Approximate values from a learned model for possibly hypothetical materials

compound	space group	functional	estimated absorption onset relative to the band gap [eV]
Zn3(CN2)2(OH)F	Imm2, No. 44	ML-r²SCAN+rVV10 shifted to the HSE06 gap	0.491
InGa3Se4	Pnma, No. 62	ML-r²SCAN+rVV10 shifted to the HSE06 gap	0.165
LaHg(PO4)2	C2	ML-r²SCAN+U shifted to the HSE06 gap	0.093
Na8RhSe6	R-3, No. 148	ML-r²SCAN shifted to the HSE06 gap	0.059